To the reader: each result here is what a machine-learned model estimates the named functional would give, not a calculation or measurement. Some random noise has been added.

With estimated HSE, the E$_{bind}$ (isolated defects minus complex) for neutral defects for a complex of a lithium-for-cerium substitution and a carbon-for-oxygen substitution (Li$_{Ce}$–C$_{O}$) in ceria (CeO$_{2}$) is 3.05 eV.
The predicted interface segregation energy (referenced to the dopant inside the semiconductor, negative if the best interface site attracts it) for substitutional In at the boundary between Si(001) and a film of La<sub>5</sub>Si<sub>3</sub> (relaxed from COD 1531377) (remark: an idealized interface), using estimated r²SCAN, is -0.9 eV.
We report the estimated HSE binding energy (positive if they attract) (between neutral defects) for the V_Ti–Hf_i pair in rutile titanium(IV) oxide (P42/mnm) as 9.13 eV.
Modelling F on N's site next to interstitial B in BN (F-43m) with estimated HSE, one finds that the E_bind for neutral defects (positive if bound) is about 1.1 eV.
Based on estimated HSE, the interstitial-to-cluster binding energy for a vacancy whose nearest neighbours include one Sn in silicon with one Li atom in an interstitial position attached (remark: all defects neutral) is estimated at 1.58 eV.
Estimated HSE binding energy (positive if they attract) (between neutral defects) for Cd on Ge's site next to Mo on Ge's site in diamond-cubic Ge (Fd-3m): about 0.4 eV.
Estimated pairing energy (positive means attraction) for neutral pair from neutral constituents for Sr on Al's site next to interstitial Co in α-Al2O3 (R-3c) (estimated HSE): 6.55 eV.
Question: For a vacancy with one Be and one Sn on neighbouring lattice sites in diamond cubic Si (Fd-3m), what is the total complex binding energy (summed formation energies of the neutral constituents minus that of the neutral cluster) in estimated HSE? Answer: 3.0 eV.
The estimated HSE result for the binding energy of the complex for neutral pair from neutral constituents (positive = bound) of Ca on Si's site next to interstitial N in zinc-blende SiGe (F-43m, an ordered alloy) is 1.6 eV.
For a nearest-neighbor Sn_Ga–Fᵢ pair in GaP (gallium phosphide), estimated HSE gives the binding energy (positive if they attract) (between neutral defects) as 2.4 eV.
The short answer is that the estimated r²SCAN segregation energy (minimum dopant energy over interface sites minus its energy within the semiconductor) for one Na atom in an interstitial position located at the Ge(001)/LaIr<sub>2</sub> boundary (remark: an idealized interface) is -1.8 eV.
For polar orthorhombic hafnia-structured ZrO<sub>2</sub>(210) covered first with Cl impurities at 1.0e15 cm⁻² and then with Na(110) (remark: this method failed a lab check: a work of adhesion's change between two substrates), the work of separation at the estimated r2SCAN+rVV10 level of theory is 1.11 J m-2.
With estimated HSE, the binding energy (positive if they attract) (between neutral defects) for the sodium-manganese pair (Na_i–Mn_i) in zincblende SiGe (an ordered alloy) is about 1.1 eV.
Going by estimated r²SCAN, the work of separation for Rh(111) bonded to KTaO<sub>3</sub>(110) with O at 0.73 monolayer coverage in between (remark: not checked against measurements) should be 0.10 J m-2.
When a single Ge atom replacing Si sitting between the TiGe<sub>2</sub> (C54) film and the Si(111) surface (remark: an idealized interface) is treated with estimated r²SCAN, the dopant segregation energy (best interface site relative to the semiconductor interior, negative if the interface is preferred) is 0.03 eV.
